Approximate values: calculated results with some random noise added.

System: arsenic interstitial migration in ordered ferroelectric Hf0.5Zr0.5O2 (Pc, No. 7, singly negative); functional: approximate HSE06; energy barrier for migration along [0 0 1]: about 0.51 eV.
Entry for tungsten containing dissolved hydrogen at 700 kelvin: approximate r²SCAN lowest site segregation energy ΔE_seg = -1.2 eV.
For reference, the approximate r2SCAN+rVV10 rigid work of separation for 1L-Bi2Te3 supported on NbSe2 is 0.7 J/m².
For the per-defect segregation energy for the Σ11(113) boundary of iridium with H solute in interstice 1, the approximate r2SCAN (Ansatz, on a learned potential's structure, mesh ang: 24) value is -0.38 eV.
If you need the conduction band offset ΔEc (positive if lower in GaP) for the PtO2 (010)/GaP (110) interface, approximate r2SCAN+rVV10 with HSE06 band edges gives -0.5 eV.
System: interstitial nitrogen (N_i) in wurtzite GaN; functional: approximate r²SCAN; charge-state transition level (2+/+) referenced to the VBM: -0.04 eV.
The approximate r²SCAN value of the upper-bound migration barrier for 2D percolation within the (1 0 0) plane for manganese interstitial migration in orthorhombic Si2N2O (Cmc2_1, No. 36, net charge 0, unpaired electrons: 3) (remark: In HSE06 the form with 5 unpaired electrons is 0.12 eV lower, and its own barrier is 0.47 eV) is about 2.30 eV.
When Si on Hf's site next to interstitial O in HfO2 (Pca21) is treated with approximate HSE06, the binding energy for neutral defects (positive = bound) is 1.17 eV.
